Calculated results with some random noise added

approximate hybrid DFT (HSE06) run on diamond cubic Si (space group Fd-3m), Au on Si's site next to Te on Si's site finished: binding energy for neutral defects (energy cost of separating the pair) = 1.86 eV
approximate hybrid DFT (HSE06) run on wurtzite GaN, lithium replacing gallium next to a fluorine interstitial (remark: Li_Ga–F_i(0) can rearrange into a lower defect; Li_Ga–F_i can rearrange into a lower defect; F_i can rearrange into a lower defect) finished: binding energy for neutral defects (energy cost of separating the pair) = 3.07 eV
approximate hybrid DFT (HSE06) run on 4H-SiC, nitrogen replacing carbon next to a nitrogen interstitial (remark: N_i can rearrange into a lower defect) finished: binding energy for N_C• + Nᵢ• → (N_C-Nᵢ)•• (energy cost of separating the pair) = -0.28 eV
approximate hybrid DFT (HSE06) run on rutile TiO₂, magnesium replacing titanium next to magnesium replacing titanium (remark: sensitive to the host's soft mode; Mg_Ti–Mg_Ti(-4) may not be converged) finished: binding energy for Fermi level at the host's own trapped electron's level (energy cost of separating the pair) = 0.21 eV
approximate hybrid DFT (HSE06) run on ferroelectric orthorhombic HfO₂, zirconium replacing hafnium next to an oxygen vacancy defect finished: binding energy for Zr_Hf× + v_O× → (Zr_Hf-v_O)× (energy cost of separating the pair) = -0.07 eV